Estimates from a network trained on simulations for materials that may not exist:

When a neutral N vacancy in SrSi7N10 (space group P21/c) (N-rich) is calculated with ML-r2SCAN, the E$_{f}$ is 4.76 eV. When a neutral N vacancy in Ca7Bi3N2 (space group I4/mmm) (N-rich) is calculated with ML-r2SCAN, the E$_{f}$ is 1.02 eV. We ran ML-r2SCAN on a neutral vacancy on the sulfur sublattice in germanium disulphide (space group P2$_{1}$/c, monoclinic) (S-rich growth conditions) and found that its E$_{f}$ is 1.25 eV. We ran ML-r²SCAN+rVV10 on a neutral vacancy on the cadmium sublattice in CdSiS$_{3}$ (space group Pc, monoclinic) (Cd-rich growth conditions) and found that its E$_{f}$ is 3.67 eV. When a neutral vacancy on the arsenic sublattice in trizinc diarsenate (space group P2$_{1}$/c, monoclinic) (As-rich growth conditions) is calculated with ML-r2SCAN, the E$_{f}$ is 9.11 eV. We ran ML-r2SCAN on a neutral vacancy on the selenium sublattice in BaAuScSe$_{3}$ (space group P2$_{1}$/m, monoclinic) (Se-rich growth conditions) and found that its E$_{f}$ is 1.62 eV. When a neutral La vacancy in La3AgSnS7 (space group P63) (La-rich) is calculated with ML-r2SCAN, the E$_{f}$ is 9.46 eV. We ran ML-r2SCAN on a neutral vacancy on the copper sublattice in GdCu$_{4}$Pt$_{2}$ (space group Pnnm, orthorhombic) (Cu-rich growth conditions) and found that its E$_{f}$ is 0.96 eV. When a neutral vacancy on the yttrium sublattice in CaYCu$_{2}$ (space group P4/mmm, tetragonal) (Y-rich growth conditions) is calculated with ML-r2SCAN, the E$_{f}$ is 2.12 eV. We ran ML-r2SCAN on a neutral Mg vacancy in LiLaMg2 (space group Pmmm) (Mg-rich) and found that its E$_{f}$ is 1.05 eV. When a neutral Cu vacancy in CuRuSi (space group Pnma) (Cu-rich) is calculated with ML-r2SCAN, the E$_{f}$ is 0.80 eV. When a neutral C vacancy in TbHfC2 (space group R-3m) (C-rich) is calculated with ML-r2SCAN, the E$_{f}$ is -0.28 eV. When a neutral vacancy on the selenium sublattice in CdGeSe$_{3}$ (space group R-3, rhombohedral) (Se-rich growth conditions) is calculated with ML-HSE06+D3, the E$_{f}$ is 1.47 eV. When a neutral vacancy on the tantalum sublattice in TaPt$_{9}$In$_{2}$ (space group P4/mmm, tetragonal) (Ta-rich growth conditions) is calculated with ML-r2SCAN, the E$_{f}$ is 3.89 eV. We ran ML-r2SCAN on a neutral vacancy on the nitrogen sublattice in GaZr$_{3}$N$_{5}$ (space group Cmc2$_{1}$, orthorhombic) (N-rich growth conditions) and found that its E$_{f}$ is 2.09 eV. We ran ML-r2SCAN on a neutral vacancy on the selenium sublattice in BaIn$_{2}$Se$_{4}$ (space group Cccm, orthorhombic) (Se-rich growth conditions) and found that its E$_{f}$ is 2.44 eV. We ran ML-r2SCAN on a neutral vacancy on the oxygen sublattice in CuCdO$_{2}$ (space group R-3m, rhombohedral) (O-rich growth conditions) and found that its E$_{f}$ is 2.35 eV. We ran ML-r2SCAN on a neutral vacancy on the cadmium sublattice in cadmium monosulfide (space group F-43m, cubic) (Cd-rich growth conditions) and found that its E$_{f}$ is 4.41 eV. We ran ML-r²SCAN+rVV10 on a neutral vacancy on the tin sublattice in K$_{13}$Sn$_{7}$As$_{11}$ (space group P-3m1, trigonal) (Sn-rich growth conditions) and found that its E$_{f}$ is 1.84 eV. We ran ML-HSE06 on a neutral vacancy on the oxygen sublattice in Hf$_{3}$O$_{3}$N$_{2}$ (space group Cm, monoclinic) (O-rich growth conditions) and found that its E$_{f}$ is 6.35 eV. When a neutral vacancy on the tellurium sublattice in Sr$_{4}$GeTe$_{2}$ (space group Pbam, orthorhombic) (Te-rich growth conditions) is calculated with ML-r²SCAN+rVV10, the E$_{f}$ is 4.44 eV. We ran ML-r2SCAN on a neutral vacancy on the cadmium sublattice in Cd$_{4}$SeS$_{3}$ (space group R3m, rhombohedral) (Cd-rich growth conditions) and found that its E$_{f}$ is 3.62 eV. When a neutral vacancy on the oxygen sublattice in PrMoO$_{3}$ (space group P31m, trigonal) (O-rich growth conditions) is calculated with ML-r2SCAN, the E$_{f}$ is 5.32 eV. When a neutral vacancy on the selenium sublattice in Ga$_{3}$AsSe$_{3}$ (space group Cm, monoclinic) (Se-rich growth conditions) is calculated with ML-r²SCAN+rVV10, the E$_{f}$ is 1.85 eV.